BrBiGe (#160) was studied in ML-r2SCAN+rVV10, where its bare intraband plasma frequency ħω_p equals 1.38 eV. CsCu2Se3 (C2/m) was studied in ML-r2SCAN+rVV10, where its bare intraband plasma frequency ħω_p equals 2.30 eV. Within ML-r²SCAN, CaGa2Fe3Pt3 (C2/m) is found to have a bare intraband plasma frequency ħω_p of 3.98 eV. Within ML-r²SCAN, Hf$_2$RuCu$_6$ (#164) is found to have a bare intraband plasma frequency ħω_p of 3.72 eV. RuRhGaGe (#216) was studied in ML-r²SCAN, where its bare intraband plasma frequency ħω_p equals 4.44 eV. CaLa2Ir4As4 (Pmmm) was studied in ML-r²SCAN, where its bare intraband plasma frequency ħω_p equals 2.71 eV. Within ML-r²SCAN, NbNi5IrPt12W (Pmm2) is found to have a bare intraband plasma frequency ħω_p of 3.23 eV. Within ML-r²SCAN, ZrSc$_3$P$_8$ (#113) is found to have a bare intraband plasma frequency ħω_p of 3.97 eV. SrCaLa$_2$Y$_2$Ir$_2$ (#63) was studied in ML-r2SCAN+rVV10, where its bare intraband plasma frequency ħω_p equals 2.08 eV. Within ML-r²SCAN, Ni$_2$RhSi (#38) is found to have a bare intraband plasma frequency ħω_p of 3.51 eV. Within ML-r²SCAN, Zr$_6$ScSnRu$_4$Pt$_4$ (#166) is found to have a bare intraband plasma frequency ħω_p of 3.06 eV. Within ML-r²SCAN, Sc$_3$FeIr$_2$Ge$_3$ (#38) is found to have a bare intraband plasma frequency ħω_p of 3.01 eV. Within ML-r²SCAN, LaRuZn (#62) is found to have a bare intraband plasma frequency ħω_p of 3.03 eV. Li$_{12}$Mg$_4$Al$_3$CuPd$_{20}$ (#123) was studied in ML-r²SCAN, where its bare intraband plasma frequency ħω_p equals 5.26 eV. Within ML-r²SCAN, HfZrTi$_2$N$_2$ (#20) is found to have a bare intraband plasma frequency ħω_p of 3.42 eV. Within ML-r²SCAN, Y$_2$Pt$_3$AlSi$_4$ (#115) is found to have a bare intraband plasma frequency ħω_p of 4.61 eV. ordered Hf$_2$In$_{0.5}$Al$_{0.5}$ (#12) was studied in ML-r²SCAN, where its bare intraband plasma frequency ħω_p equals 3.64 eV. Within ML-r²SCAN, Cr$_2$Rh$_6$Ir (#12) is found to have a bare intraband plasma frequency ħω_p of 4.58 eV. TiSi (P212121) was studied in ML-r²SCAN, where its bare intraband plasma frequency ħω_p equals 2.14 eV. Ba14Zn10In7Ga (Fm-3m) was studied in ML-r²SCAN, where its bare intraband plasma frequency ħω_p equals 1.54 eV. Within ML-r²SCAN, AmTi$_2$AlN (#123) is found to have a bare intraband plasma frequency ħω_p of 2.21 eV. Cu$_6$Au$_2$Zn (#12) was studied in ML-r²SCAN, where its bare intraband plasma frequency ħω_p equals 7.52 eV. LuCo2As8 (Pbam) was studied in ML-r²SCAN, where its bare intraband plasma frequency ħω_p equals 2.18 eV. RhPtAu$_2$ (#99) was studied in ML-r²SCAN, where its bare intraband plasma frequency ħω_p equals 5.92 eV.